At the ML-HSE level, non-crystalline Ga21As29Se50 (remark: a learned potential made the glass) shows a predicted bandgap without tail states of 2.11 eV.

According to ML-r²SCAN+rVV10, Tl4Ga(P2S6)2 [No. 1] has a mh* of 2.65 m₀.

According to an ML model of the study of a defect (r²SCAN, against HSE06's band edges), a hydrogen interstitial (H_i) in Ca2Si2AsP3 [No. 5] (remark: further charges may be stable) has a formation energy of the defect with the Fermi level at mid-gap, under growth conditions that favour it of 1.24 eV.

According to an ML model of the study of adsorption in HSE06+D4 (starting from r²SCAN's structures), the (001) surface of HfZr4N6 [No. 63] has an E_ads(H) from HSE06+D4 of -0.97 eV.

According to ML-RPBE, the (101) surface of FeCu4Au5 [No. 123] has a ΔE_N (RPBE) of 0.90 eV.

At the ML-r²SCAN with HSE06 band edges level, a film of VGe2 on 4H-SiC(000-1) (remark: this method failed a lab check) shows a barrier height ΦBn of 1.85 eV.

At the ML-r²SCAN+rVV10 and HSE06 level, C2H12F6Te2O6As2U2 [P-1] shows a static dielectric constant of 7.5.

According to ML-r²SCAN+rVV10, Ba3Co8Pt5 [No. 15] has an elastic shear modulus of 32.1 GPa.

At the ML-r²SCAN level, Pt3RuAl [No. 12] shows an intraband plasma frequency of 3.70 eV.

At the ML-r²SCAN level, a-Co72B25Ni3 (remark: a learned potential made the glass; the modulus is about 15% above a fully relaxed glass's) shows an elastic modulus (E) of 188 GPa.

At the ML-r²SCAN+rVV10 level, a film of Pt(110) [Fm-3m] on DyNiSb(100) [F-43m] (remark: this method failed a lab check) shows an ideal work of separation of 3.72 J/m².

According to ML-r²SCAN+rVV10 with HSE06 band edges, Mo(110) bonded to Li2SiO3(100) has a barrier height ΦBn of 2.54 eV.